Estimates, from a fitted model

For each compound: ML-estimated band-gap energy [electron-volts]; ML-estimated dielectric constant
ScAgS₂: 2.07 18.3
Ca₃Bi₄O₉: 2.86 25.4
RbYHgSe₃: 2.44 13.9
CsTi0.57W1.43O6: 3.34 26.4
KSrCO₃Cl: 6.19 9.1
B₆Sb (No. 166): 2.89 8.7
GeAs2H16C6I2: 3.28 4.70
Zn₀.₆₆Ba₀.₃₄Se: 2.70 11.7
LiSbP₂S₆: 2.42 14.7
HgCr2Se3.76Te0.24: 0.66 16.4
Al0.405Ge0.0078Mg0.82O3Si0.7672: 7.59 11.9
Cd0.9Ga0.1O: 2.65 15.9
Li₂CdGeSe₄: 2.20 8.8
GeCu(WSe₃)₂ (No. 163): 1.01 13.0
Ca₆Ta₃Mo₂N₃O₁₃: 1.46 28.5
RbBaPS₄: 3.94 9.0
CsAu0.97Al0.03Br3: 1.52 12.1
NaSiSbS₄ (No. 62): 2.47 16.6
HgZrO₁.₂₈Se₁.₇₂: 1.39 34.6
Cs₂AgCe₀.₁₈P₀.₈₂Br₆: 2.17 8.5
NaInGeS₄: 2.98 8.8
Yb₃NaF₁₀: 5.13 9.5
InZnO₃: 2.99 11.2
Cs₂In₃I₁₁: 2.92 6.6
SrDy₀.₈Y₀.₂CuTe₃: 1.30 15.1
Sr0.8Ca0.2H2: 3.75 9.8
Na₆ZnS₄: 3.44 8.2
Ag₇SbO₆: 1.48 12.7
NaO₃Y: 4.41 11.2
TeCd₂Se (No. 186): 1.46 10.0
Cs₂NaIn₀.₃Rb₀.₇Cl₆: 3.72 6.4
BaRbBiSe3: 1.29 21.0